# Neural-network predictions (not simulated directly)

| Compound | Symmetry | Theory | Predicted band-gap energy [eV] |
|---|---|---|---|
| YAg$_3$PdO$_4$ | P3, #143 | ML-HSE06 hybrid DFT | 1.34 |
| Hg$_3$Pb$_9$Se$_7$S$_5$ | P4$_2$, #77 | ML-DD-r²SCANH with spin-orbit coupling | 1.01 |
| CsScP$_2$Se$_2$S$_5$ | P2$_1$, #4 | ML-DD-RSH-CAM with spin-orbit coupling | 3.63 |
| Be$_2$PH | R-3m, #166 | an ML model of an optimally tuned hybrid | 2.60 |
| Sn$_4$Se$_3$S$_3$O$_{24}$ | R-3, #148 | ML-HSE06 hybrid DFT | 4.63 |
| La4Mg12Sb3N9 | R3 | ML-DD-r²SCANH with spin-orbit coupling | 1.61 |
| La$_4$Pt$_3$Cu | Pm, #6 | ML-HSE06 hybrid DFT | 0.00 |
| C$_2$H$_4$O | P2$_1$/c, #14 | ML-HSE06 hybrid DFT | 7.49 |